Values estimated by a neural network

When a V_Hf⁰ center in RhHfSb₂ (P4/nmm) (Hf-rich conditions) is calculated with ML-r2SCAN, the formation energy is 1.85 eV.
When a V_O⁰ center in Ta₃Sr₄O₁₀ (I4/mmm) (O-rich conditions) is calculated with ML-r2SCAN, the formation energy is 6.27 eV.
When a V_Ca⁰ center in Cd₂Hf₄Ca₁₁Sb₆O₁₅ (Pbam) (Ca-rich conditions) is calculated with ML-r²SCAN+rVV10, the formation energy is 3.96 eV.
When a V_Sr⁰ center in Sr₆GePbO₉ (P1) (Sr-rich conditions) is calculated with ML-r2SCAN, the formation energy is 6.11 eV.
When a V_Cd⁰ center in ordered Cd₀.₅Zn₀.₅O (Pmc2₁) (Cd-rich conditions) is calculated with ML-r2SCAN, the formation energy is 5.41 eV.
We ran ML-r²SCAN+rVV10 on a neutral Zr vacancy in ZrSe3 (P21/m) (Zr-rich) and found that its formation energy is 7.07 eV.
We ran ML-r2SCAN on a Vac_N⁰ center in VTa₂MgN₄ (P3m1) (N-rich conditions) and found that its formation energy is 2.62 eV.
When a V_H⁰ center in Ca₂B₈O₁₅H₂ (P2₁) (H-rich conditions) is calculated with ML-r2SCAN, the formation energy is 3.26 eV.
We ran ML-r2SCAN on a V_Li⁰ center in AlLi₄O₂ (R-3m) (Li-rich conditions) and found that its formation energy is 0.70 eV.
We ran ML-r2SCAN on a neutral Ga vacancy in CeAuGa3 (I4mm) (Ga-rich) and found that its formation energy is 1.28 eV.
When a V_Ir⁰ center in Ir₃Zr₂Ge (R-3m) (Ir-rich conditions) is calculated with ML-r2SCAN, the formation energy is 2.03 eV.
When a neutral N vacancy in ZnBeSi2N4 (Pc) (N-rich) is calculated with ML-r2SCAN, the formation energy is 5.49 eV.
When a V_S⁰ center in Sr₂C₂S₆ (P2₁/c) (S-rich conditions) is calculated with ML-r2SCAN, the formation energy is 1.39 eV.
When a V_O⁰ center in GaBa₂O₃ (P-1) (O-rich conditions) is calculated with ML-r²SCAN+rVV10, the formation energy is 4.55 eV.
When a neutral Cd vacancy in BaY2CdS5 (I4/mcm) (Cd-rich) is calculated with ML-r2SCAN, the formation energy is 2.80 eV.
We ran ML-r2SCAN on a V_Sn⁰ center in AlSnGe (I4mm) (Sn-rich conditions) and found that its formation energy is 0.66 eV.